In place of calculations or measurements, all entries below give a machine-learned model's estimate of what the named method would yield. Some random noise has been added.

In the surrogate r2SCAN description of the O interstitial at an interface site in the Er (hcp)/Si(001) stack (remark: an idealized interface), the segregation energy per atom (most stable interface position minus a position inside the semiconductor) is -3.58 eV.
Entry for a layer of Ir(111) on a substrate of RuO2(101) (rutile structure) with H at an areal density of 11.3 nm^-2 sandwiched between them (remark: not checked against measurements): surrogate r2SCAN work of separation = about 1.0 J/m².
What does surrogate r2SCAN give for the interfacial segregation energy of Ru at an interstitial site at the boundary between Si(001) and a film of TaAl3 (remark: an idealized interface)? about -2.1 eV.
In this work, the full dissociation energy (cost of separating the cluster into a vacancy and individual dopants, all neutral) for a vacancy decorated with one Bi and three Zn on adjacent substitutional sites in germanium at the surrogate HSE06 level is about 5.03 eV.
Estimated defect-defect binding energy for monoclinic ZrO2 containing one Na atom in an interstitial position and Se on the O sublattice as nearest neighbours (remark: all defects neutral) (surrogate HSE06): 0.4 eV.
The surrogate HSE06 value of the total binding energy (fully separated minus clustered, neutral charge states throughout) for a vacant site bordered by one Ga and one Al in substitutional positions in Si (Fd-3m) is about 3.0 eV.
In the surrogate HSE06 description of the nearest-neighbour configuration of the Co_Ge substitutional defect and substitutional P on the Ge site in SiGe, the pair binding energy (energy of the isolated neutral defects minus that of the neutral pair) is 1.41 eV.
For the relaxed work of separation of an overlayer of Au(111) on Mo-ended MoB2(0001) (rhombohedral MoB2 structure) with 9.1 atoms/nm² of H at the buried interface (remark: this method has passed no lab check, and failed one on pairs that react), surrogate r2SCAN+rVV10 yields 2.49 J/m².
As for an interface holding 8.7 atoms/nm² of N between TiN(001) and Zr-ended ZrB2(0001) (aluminium diboride structure) (remark: not checked against measurements), the relaxed separation energy per unit area with surrogate r2SCAN comes out at 0.92 J/m2.
Applied to a monovacancy with one S and one Sn substituted in its first shell in Si (Fd-3m), surrogate HSE06 gives the total binding energy (fully separated minus clustered, neutral charge states throughout) as 4.21 eV.
Within the surrogate r2SCAN approximation, the segregation energy (final minus initial energy as the dopant leaves the semiconductor interior for the best interface site) for the Sc interstitial at the junction of amorphous Ga2O3 and Si(001) (remark: an idealized interface; a learned potential made the glass) takes the value about -3.87 eV.
We report the surrogate HSE06 defect binding energy (pair and separate parts all uncharged, positive means bound) for the 1NN complex of an extra N atom between lattice sites with Sb at a site normally held by As in zinc-blende AlAs as 0.38 eV.
